Predictions of a model fitted to DFT (not first-principles results):

We ran ML-r2SCAN+rVV10 on amorphous Ag61W26In13 oxide (remark: a learned potential made the glass) and found that its Young's modulus E is 55 GPa. We ran ML-r2SCAN+rVV10 on Fm-3m Cu(110) on F-43m ZnTe(111)A, fit 4 (remark: this method failed a lab check) and found that its work of interfacial separation is 1.47 J m⁻². We ran ML-r2SCAN meta-GGA on monoclinic Ga6Zn4Nb10Si2B3 [Pm] and found that its incompressibility is 168 GPa. When the (0001) face of hexagonal Ga4Zr3Ce3Sb2 [P-6] is calculated with ML-r2SCAN meta-GGA, the work function φ is 3.15 eV. We ran ML-r2SCAN meta-GGA on the (103) face of tetragonal Pt5Mn [P4/mmm] and found that its work function φ is 5.29 eV. We ran ML-r2SCAN meta-GGA on tetragonal La7AcTe2O10 [P4bm] and found that its hole effective mass is 0.91 mₑ. When gold(111) deposited on calcium oxide (110) (rock salt structure) is calculated with ML-r2SCAN+rVV10 with HSE06 band edges, the φBn is 2.85 eV. When Sc2MoN [P4mm] is calculated with ML-r2SCAN meta-GGA, the modulus of rigidity is 79 GPa.